Calculated results with some random noise added

Ru_int in charge state +1 in BN (space group P63/mmc) (hexagonal, unpaired electrons: 1) was studied in approximate HSE06 (remark: If the spin changes on the way, to 3 unpaired electrons, the barrier in r2SCAN could be as low as 1.15 eV; If the spin changes on the way, to 3 unpaired electrons, the barrier in HSE06 could be as low as 1.23 eV), where its rate-limiting migration barrier (within the (0 0 1) plane) equals 1.66 eV.

Within approximate HSE06, La on interstitial sites with charge +3 in Cu2O (space group Pn-3m) (cuprite) (remark: The lowest form's or the saddle's largest moves, in the smaller cell and then in HSE06, add up to over 0.8 Å, so HSE06's value is less sure) is found to have a diffusion barrier (in all three dimensions) of 0.13 eV.

Within approximate r2SCAN, interstitial platinum diffusion in HfSiO4 (space group I41/amd) (zircon-type, charge 0) is found to have a migration barrier (along [0 0 1]) of 0.51 eV.

Sb migration by the interstitial mechanism in ZnO (space group P63mc) (wurtzite, charge +3) was studied in approximate r2SCAN (remark: In r2SCAN a form with the displaced host atom further from the guest, or the host further rearranged, lies up to 0.3 eV below the lowest compact form), where its rate-limiting migration barrier (within the (0 0 1) plane) equals 1.26 eV.

F migration by the vacancy mechanism in La2O3 (space group P-3m1) (hexagonal, on O's site, paired with a vacancy of O, charge +1) was studied in approximate r2SCAN (remark: At the highest saddle the closed shell isn't the lowest electronic state; In r2SCAN a state with 2 unpaired electrons is lower at the lowest form or the saddle, and no path was calculated in it), where its hopping barrier for long-range diffusion (within the (0 0 1) plane) equals 1.21 eV.

Interstitial magnesium diffusion in Si (space group Fd-3m) (diamond-cubic, charge +2) was studied in approximate HSE06, where its kinetic barrier to long-range diffusion (in all three dimensions) equals 0.61 eV.

Mg migration by the vacancy mechanism in TiC (space group Fm-3m) (rock-salt, on Ti's site, paired with a vacancy of Ti) was studied in approximate r2SCAN (remark: The search reached its limit of time before it had tried every likely hop, so a lower path is likelier than usual; In r2SCAN the search met a form with two or more host atoms on other elements' sites, 3.7 eV under the path's top; The C atoms round a vacancy of Ti can bond to each other in many ways, of which a search meets only some), where its hopping barrier for long-range diffusion (in all three dimensions) equals 5.86 eV.

Diffusing H interstitials in the +1 charge state in zinc-blende CdTe was studied in approximate r2SCAN, where its kinetic barrier to long-range diffusion (in all three dimensions) equals 0.89 eV.

The Cl interstitial, q = -1 in CaF2 (fluorite-type) was studied in approximate r2SCAN (remark: In r2SCAN a form with the displaced host atom further from the guest, or the host further rearranged, lies up to 0.5 eV below the lowest compact form; The lowest form's or the saddle's largest moves, in the smaller cell and then in HSE06, add up to over 0.8 Å, so HSE06's value is less sure), where its rate-limiting migration barrier (in all three dimensions) equals 0.79 eV.

Within approximate r2SCAN, the Hf_Ga–V_Ga complex carrying total charge -2 in GaAs (zinc-blende) is found to have a rate-limiting migration barrier (in all three dimensions) of 2.22 eV.

Mobile interstitial Ca carrying total charge +2 in SiGe, ordered as zinc blende (the real alloy is random) was studied in approximate r2SCAN, where its diffusion barrier (in all three dimensions) equals 1.79 eV.

Within approximate HSE06, Na on interstitial sites [+1] in WSe2 (space group P63/mmc) (bulk 2H) (remark: r2SCAN's barrier changed by -0.11 eV from the smaller supercell to the larger, so it may not be converged in the cell's size) is found to have a migration barrier (within the (0 0 1) plane) of 1.07 eV.

Within approximate r2SCAN, vacancy-mediated Ta diffusion in Co (space group P63/mmc) (hcp, on Co's site, paired with a vacancy of Co) is found to have a migration barrier (in all three dimensions) of 1.37 eV.

Within approximate HSE06, the 0 state of interstitially diffusing O in germanium (remark: At the highest saddle the closed shell isn't the lowest electronic state) is found to have a migration barrier (in all three dimensions) of 1.83 eV.

The -1 state of the interstitial P atom in Si3N4 (β-phase) was studied in approximate HSE06, where its long-range migration barrier (along [0 0 1]) equals 0.7 eV.

Within approximate r2SCAN, Ti migration by the interstitial mechanism in Y3Al5O12 (space group Ia-3d) (garnet, charge +2, unpaired electrons: 2) is found to have a kinetic barrier to long-range diffusion (in all three dimensions) of 0.71 eV.

Within approximate r2SCAN, B on interstitial sites with charge +3 in LaAlO3 (space group R-3c) (rhombohedral) is found to have a kinetic barrier to long-range diffusion (within the (0 0 1) plane) of 1.87 eV.

Within approximate r2SCAN, the +4 state of Ti atom at an interstitial site in HfO2 (space group P21/c) (monoclinic) is found to have a migration energy (along [1 0 1]) of 2.44 eV.

Cl_i [+1] in bixbyite Y2O3 was studied in approximate HSE06, where its hopping barrier for long-range diffusion (in all three dimensions) equals 1.67 eV.

Within approximate HSE06, interstitial Ni in the 0 charge state in InGaAs2 (space group P-4m2) (ordered zinc-blende) is found to have a kinetic barrier to long-range diffusion (in all three dimensions) of 0.93 eV.

Within approximate r2SCAN, interstitial N [-1] in SiC (4H) is found to have a hopping barrier for long-range diffusion (within the (0 0 1) plane) of 2.39 eV.

Within approximate r2SCAN, mobile interstitial H, q = +1 in rutile TiO2 (remark: The test that the top is a first-order saddle didn't settle) is found to have an energy barrier for diffusion (excluding formation) (along [0 0 1]) of 0.86 eV.

Na on interstitial sites carrying total charge +1 in BeO (wurtzite) was studied in approximate HSE06, where its activation energy for migration (within the (0 0 1) plane) equals 0.74 eV.

Within approximate HSE06, Co_i [+2] in SrTiO3 (tetragonal, unpaired electrons: 1) (remark: The search reached its limit of time before it had tried every likely hop, so a lower path is likelier than usual; If the spin changes on the way, to 3 unpaired electrons, the barrier in r2SCAN could be as low as 1.56 eV; If the spin changes on the way, to 3 unpaired electrons, the barrier in HSE06 could be as low as 1.48 eV) is found to have an energy barrier for diffusion (excluding formation) (in all three dimensions) of 1.82 eV.

Within approximate HSE06, Sc_In–V_In pair with charge -3 in zinc-blende InP is found to have an energy barrier for diffusion (excluding formation) (in all three dimensions) of 1.86 eV.

Ta_i [+2] in YOF (rhombohedral, unpaired electrons: 1) was studied in approximate r2SCAN (remark: In r2SCAN the search met a form with two or more host atoms on other elements' sites, 2.2 eV under the path's top), where its activation energy for migration (within the (0 0 1) plane) equals 3.82 eV.

The Hf_B–V_B complex, q = -2 in BAs (space group F-43m) (zinc-blende) was studied in approximate r2SCAN (remark: In r2SCAN the search met a form with two or more host atoms on other elements' sites, 1.5 eV under the path's top; In r2SCAN, at the lowest form, the triplet lies only +0.37 eV from the closed shell before it relaxes, and it has a path only in the smaller cell), where its migration barrier (in all three dimensions) equals 2.92 eV.

Within approximate r2SCAN, As_i carrying total charge -1 in α-Al2O3 is found to have a hopping barrier for long-range diffusion (in all three dimensions) of 1.51 eV.

Diffusing F interstitials with charge +1 in rutile SnO2 was studied in approximate r2SCAN, where its migration barrier (along [1 1 0]) equals 0.98 eV.

Within approximate r2SCAN, S(i), q = -2 in SiO2 (space group P3221) (α-quartz) is found to have a migration energy (along [0 0 1]) of 0.21 eV.

Within approximate r2SCAN, W_Ta bound to a nearest-neighbour Ta vacancy in TaC (space group Fm-3m) (rock-salt) is found to have a hopping barrier for long-range diffusion (in all three dimensions) of 5.32 eV.

Within approximate r2SCAN, the +3 state of the B interstitial in InGaZnO4 (ordered crystalline) is found to have an energy barrier for diffusion (excluding formation) (along [0 1 0]) of 1.37 eV.